About these data: all values are estimated by a machine-learned model of the named method and are neither calculated nor measured. Some random noise has been added.

As for vanadium in an interstitial position paired with a monovacancy in α-germanium, the pairing energy (positive = bound) for neutral defects with surrogate HSE06 comes out at 3.3 eV.
This section concerns an interface holding fluorine at an areal density of 7.9 nm^-2 between Sn(100) and anti-anatase-type Mo2N(101) (remark: not checked against measurements), whose relaxed separation work (lower of the values for leaving the impurity on the film or on the substrate) in surrogate r2SCAN is 0.0 J/m².
The surrogate HSE06 data give the E<sub>bind</sub> (neutral pair from neutral constituents, positive = bound) for the As-B pair (As<sub>O</sub>–B<sub>i</sub>) in wurtzite zinc oxide as 1.4 eV.
With the surrogate r2SCAN functional, the relaxed separation work for Sn(100) on fluorite-type CoSi2(111) with an amount of fluorine equivalent to 1/4 ML between them (remark: not checked against measurements) works out to 1.0 J/m².
With exchange and correlation described by surrogate r2SCAN, the impurity-modified work of separation for molybdenum disilicide-type MoSi2(001) covered first with 2.2 atoms of fluorine per square nanometre and then with Al(001) (remark: not checked against measurements) is 1.3 J/m².
For one boron atom in place of a host Si atom at the boundary between Si(110) and a film of Ca (remark: an idealized interface), we find the surrogate r2SCAN interface segregation energy (referenced to the dopant inside the semiconductor, negative if the best interface site attracts it) to be -0.5 eV.
For a complex of N-site C and N-site Br in wurtzite gallium mononitride, the binding energy (positive if they attract) (between neutral defects) at the surrogate HSE06 level of theory is about 3.0 eV.
The binding energy of the complex (neutral defects, positive means attraction) that surrogate HSE06 assigns to a Ga_In-Si_In pair in zinc-blende indium phosphide is 0.2 eV.
Applied to a complex of one vacancy and two Sn and one Sb on adjoining lattice sites in diamond-cubic Ge (Fd-3m), surrogate HSE06 gives the vacancy-dopant cluster binding energy (amount by which the neutral cluster lies below all its isolated neutral parts) as 3.0 eV.
Density functional theory with surrogate r2SCAN+rVV10 puts the impurity-modified work of separation for Ti-terminated Mn5Si3-type Ti5Si3(10-11) covered first with 1.1e15 atoms/cm² of hydrogen and then with Ir(111) (remark: this method has passed no lab check, and failed one on pairs that react) at about 3.4 J/m².
The binding energy of the complex for neutral pair from neutral constituents (energy released on pairing) obtained with surrogate HSE06 for the (Hf_{Ge}–Nb_{Si}) defect complex in zinc-blende SiGe (an ordered alloy) is 2.5 eV.
For a complex of a substitutional copper dopant and a molybdenum interstitial (Cu$_{\mathrm{Si}}$–Mo$_{\mathrm{i}}$) in diamond cubic Si (Fd-3m), surrogate HSE06 gives the binding energy (positive if they attract) (between neutral defects) as about 2.2 eV.
For the segregation energy (energy change on moving the dopant from inside the semiconductor to its most stable interface site) of the Ru/Si(111) interface with hydrogen at an interstitial site (remark: an idealized interface), surrogate r2SCAN yields -0.71 eV.
With surrogate HSE06, the pairing energy for neutral defects (positive if bound) for the Hf_i–Pd_Si pair in zinc-blende Si0.5Ge0.5 (F-43m, no. 216, an ordered alloy) is 2.42 eV.
With exchange and correlation described by surrogate r2SCAN+rVV10, the relaxed interfacial work of separation for In(101) deposited over chlorine at an areal density of 8.5 nm^-2 on rock salt-type HfC(001) (remark: this method has passed no lab check, and failed one on pairs that react) is 0.9 J/m².
Note that the surrogate HSE06 incremental binding energy (separate cluster and interstitial minus the combined complex, all neutral) for a complex of one vacancy and three Al on adjoining lattice sites in Si-I after capturing the nickel interstitial is 2.1 eV.
We report the surrogate HSE06 binding energy (positive if they attract) (between neutral defects) for Co on Ga's site next to interstitial Zr in zinc-blende GaSb (F-43m) as 2.1 eV.
